{"formula": "orthorhombic Ti13Sn2O30", "sg": "#47", "xc": "ML-r2SCAN", "mean atomic volume [Å3/atom]": 10.6}
{"formula": "orthorhombic C8H12N2O2Zn2", "sg": "#36", "xc": "ML-r2SCAN + spin-orbit coupling", "spin-splitting parameter α of the valence band [eV Å]": 0.0722}
{"formula": "Ti2Co3Cu3O16", "sg": "P63mc", "xc": "ML-r2SCAN+U", "m_dh* [mₑ]": 8.8}
{"formula": "cubic Rb3BiS3", "sg": "#198", "xc": "ML-r2SCAN+rVV10 and r2SCAN", "highest infrared intensity among the vibrational modes [km/mol]": 439}
{"formula": "orthorhombic SrYBe4NiO7", "sg": "#25", "xc": "ML-r2SCAN", "T_MF [K]": 71}
{"formula": "orthorhombic Ba2Ag2Pt6Au27", "sg": "#38", "xc": "ML-r2SCAN", "imaginary part of the interband dielectric function at 0.5 eV": 76}
{"formula": "Sr3InRhO6", "sg": "R-3c", "case": "Ti on O's site, in the growth that favours it most", "xc": "ML-r2SCAN with HSE06 band edges", "remark": "further charges may be stable", "formation energy (charge -1, Fermi level at VBM) [eV]": 9.23}
{"formula": "Zr4NiEu", "sg": "Cm", "xc": "ML-r2SCAN", "N(E_F) with SOC [per eV per atom]": 1.11}
{"formula": "orthorhombic Mo12Pd3As", "sg": "#47", "xc": "ML-r2SCAN", "highest spin moment in any atom-centred sphere [Bohr magnetons]": 0.44}
{"formula": "monoclinic Sr2SnAsP", "sg": "#11", "xc": "ML-HSEsol", "estimated direct gap E_g^dir [eV]": 1.06}
{"formula": "monoclinic LiGa2Ge2", "sg": "#8", "xc": "ML-r2SCAN", "reflectance at 650 nm [%]": 46.0}
{"formula": "monoclinic Sr2O(SO4)", "sg": "#12", "xc": "ML-r2SCAN", "m_dh* [mₑ]": 6.5}